Ca2Ag2Si (Immm) was studied in ML-r2SCAN, where its reflectance at a wavelength of 550 nm equals 61.0 %.
Within ML-r2SCAN, ordered TiIn0.5Ga0.5 (P4/mmm) is found to have a reflectance at a wavelength of 550 nm of 47.6 %.
Hf3Zn2CrPd12 (Cm) was studied in ML-r2SCAN, where its reflectance at a wavelength of 550 nm equals 52.9 %.
CoZrGa6 (P4/mmm) was studied in ML-r2SCAN, where its reflectance at a wavelength of 550 nm equals 56.6 %.